# Properties predicted by machine learning (not simulated directly)

Compound, Space group, Functional, Result
Rb2Nb3Cl9, C2/m, ML-r²SCAN shifted to the HSE06 gap with spin–orbit coupling, Δn at 589 nm 0.141
WGe3C2S6, P3m1, ML-r²SCAN+rVV10, elastic modulus (E) 63 GPa